crystal  symmetry  method  mean acoustic wave velocity [km s⁻¹]
AlGe  No. 36  ML-DFT (r2SCAN)  3.42
LaGa4  No. 63  ML-DFT (r2SCAN)  2.63
Mg6RuTe2  Pmm2  ML-DFT (r2SCAN)  2.55
NiPt9In2  No. 12  ML-DFT (r2SCAN)  2.16
Zr4In3Cu4Au3  No. 81  ML-DFT (r2SCAN)  2.55
Mg5Ru6P  Immm  ML-DFT (r2SCAN)  3.53
Ni5Si  No. 67  ML-DFT (r2SCAN)  3.69
ordered Sc2MnIn0.5Ga1.5Ni2  No. 139  ML-DFT (r2SCAN)  3.17